About these data: all values are estimated by a machine-learned model of the named method and are neither calculated nor measured. Some random noise has been added.

Property: complex binding energy (neutral pair from neutral constituents, positive if bound); system: the complex formed by a Cr-for-Al substitution and interstitial Ni in alpha-alumina; estimated HSE06 value: about 2.0 eV.
For a substitutional F impurity at the O site adjacent to a substitutional Ca impurity at the Be site in wurtzite BeO, estimated HSE06 gives the pairing energy for neutral defects (positive = bound) as 1.68 eV.
Evaluating the pairing energy (neutral defects, positive means attraction) for the Li(i)–Ti(i) pair in baddeleyite (ZrO2) with estimated HSE06 gives about 0.15 eV.
The binding energy (positive if they attract) (between neutral defects) for a vacancy of O next to Fe on La's site in hexagonal La2O3 (P-3m1), according to estimated HSE06, is 1.4 eV.
Within estimated HSE06, the binding energy Eb for neutral defects (energy cost of separating the pair) for a vacancy of As next to interstitial W in zinc-blende GaAs (F-43m) comes to 2.19 eV.
Evaluating the binding energy (positive if they attract) (between neutral defects) for P on Ti's site next to interstitial H in anatase TiO2 (I41/amd) with estimated HSE06 gives 1.0 eV.
For the binding energy (energy released when two neutral defects form a neutral pair) of one scandium atom in place of a host W atom and gold at a site normally held by W on neighbouring sites in 1L WS$_{2}$, estimated HSE06 yields 1.27 eV.
Estimated HSE06 predicts the E_bind (neutral pair from neutral constituents, energy cost of separating the pair) for the complex formed by a N vacancy defect and Br at the N position (VN–BrN) in h-boron nitride (P63/mmc) to be about 4.6 eV.
The value we adopt for the estimated HSE06 binding energy for neutral pair from neutral constituents (isolated defects minus complex) of arsenic substituting for titanium complexed with tungsten substituting for titanium in rutile TiO$_2$ (P4$_2$/mnm) is 2.7 eV.
For a system consisting of Se on O's site next to interstitial Na in monoclinic HfO2 (P21/c), the estimated HSE06 Eb (positive means attraction) for neutral pair from neutral constituents is 0.4 eV.
Result for a ruthenium-for-silicon substitution paired with a manganese interstitial (Ru_Si–Mn_i) in zircon-type HfSiO4, estimated HSE06 level, binding energy of the complex (neutral defects, isolated defects minus complex): 5.5 eV.
For the P_N-Br_N associate in zincblende boron nitride, we find the estimated HSE06 binding energy of the complex (neutral defects, positive = bound) to be about 1.4 eV.
Modelling an interstitial S atom complexed with an interstitial Ag atom in 3C-SiC (F-43m, #216) with estimated HSE06, one finds that the pair binding energy for neutral defects (positive = bound) is about 2.5 eV.
